Estimates, from a fitted model

Columns: ML-estimated static dielectric constant; ML-estimated polycrystalline Young's modulus [GPa]
ZrBi12O20 = 47.5, 80
NaLiSe = 9.4, 49
PbTi0.52Hf0.48O3 = 393, 120
SrTeCrCl6 = 7.4, 27
Tb0.3Y0.7TiTaO6 = 26.1, 190
NdH5CSe2NO8 = 7.2, 41
Li2MgO4Zr = 15.8, 200
Sr3Cu2O5 = 12.7, 160
Lu0.02Sc0.98F3 = 6.8, 110
Ca0.92Mg0.08MnO3 = 36.5, 250
EuSiH5C4N2O7 = 5.2, 40
Ba2ZnSi2S7 = 8.8, 52
Sr10ZnNb8S31 = 33.6, 66
Bi0.7Y0.3VO4 = 31.3, 100
europium thioaluminate = 8.8, 62
YGaN2 = 15.3, 170
SmClSe = 14.4, 66
K3GaFe4S9 = 10.2, 33
Mg1.7Ni0.3SiO4 = 6.9, 210
SrSn(GeO3)3 = 8.7, 110
Li2ZrV4O13 = 11.1, 70
FeH8C4N2O6 = 4.38, 25
Cs2Na2TiO4 = 9.8, 47
LiCeO2 = 20.1, 140
Zn3Sb2TlP = 22.4, 70
HoAsO3 = 13.6, 120
BeAlGeHO5 = 7.1, 220
BeGaSiO4(OH) = 7.0, 200
CuLi6Pb4S2O14 = 12.3, 54
Ca2FeTi2O7 = 43.4, 160
BaPr2CoO5 = 24.3, 140
Sr3LaIrO6 = 15.2, 130